- Sr-Zn-Cu compound Sr6ZnCu [P-31c, no. 163], diffusion of interstitial Sr, path: the easiest: ML-r2SCAN on a learned potential's paths activation barrier for hopping 0.2 eV
- Fe3Si/Si(100) Schottky contact, with segregated Sr: ML-r2SCAN with HSE06 band edges (remark: this method failed a lab check) electron Schottky barrier 0.3 eV
- K2Ba8Ca2PoP4O8 [C2/m, no. 12]: ML-r2SCAN+U, with HSE06's ε∞ ε_s 21
- Na2ZnSiSe4 [P-42m, no. 111], (111) slab: ML-DFT-r2SCAN ionization energy 5.0 eV